Neural-network predictions:

## Si₂OSe₃ [P-4n2]
ML-r²SCAN results
pressure derivative of the band gap: -106 meV/GPa

## FeZn5Ga6 [Immm]
ML-r²SCAN results
normalized volume derivative of the magnetic moment, (V/M)(dM/dV): 1.67

## AlCuZn₂ [P4/mmm]
ML-r²SCAN results
interband ε_2 at 2 eV: 23.8

## TiReB₃ [Cmcm]
ML-PBEsol results
E-modulus: 545 GPa

## FrGd₂ClF₈ [P-1]
ML-r²SCAN with spin–orbit coupling results
valence-band spin-splitting strength α_v: 0.0000 eV Å

## Bi₃WO₆(BO₃) [P6₃]
ML-r²SCAN results
largest longitudinal piezoelectric stress constant: 2.71 C/m2

## Gd₂Y₃Sb₂Ir₁₀Au₃ [Imma]
ML-r²SCAN results
root-mean-square Fermi velocity: 3.63 ×10⁵ m/s

## Li2SrMgF6 [R3], Pr on Sr's site, in the growth that favours it most
ML-r²SCAN with HSE06 band edges results
remark: further charges may be stable
formation energy in the -1 charge state with the Fermi level at the valence band maximum: 10.18 eV

## Ti₁₇Cu₇H₁₅ [I4/mmm]
ML-r²SCAN results
speed of longitudinal sound waves: 6.33 km s⁻¹

## hafnium trichloride [C2/c]
ML-r²SCAN+U+rVV10 results
elastic modulus c66: 11.9 GPa

## tetragonal CuAlSe₂(101) on top of rhombohedral LaAlO₃(0001)
ML-r²SCAN+rVV10 with HSE06 band edges results
conduction band offset of CuAlSe₂ with respect to LaAlO₃: -0.05 eV

## Mo₃Si/α-Ga₂O₃(0001)
ML-r²SCAN with HSE06 band edges results
remark: this method failed a lab check
p-type Schottky barrier: 4.09 eV

## LiRhSe₂ [Pna2₁]
ML-r²SCAN results
conduction-band density-of-states effective mass: 1.93 mₑ

## CaMg₃₀NiO₃₂ [P4/mmm]
ML-r²SCAN+U shifted to the HSE06 gap results
V-number: 67

## AgAlBi₄S₈ [F-43m]
ML-r²SCAN and PBEsol+U results
largest longitudinal piezoelectric stress constant: 0.38 C/m2

## K12GdAlCd3Ge2O16 [P-1]
ML-r²SCAN shifted to the HSE06 gap results
predicted excess of the optical onset over the energy gap: 0.446 eV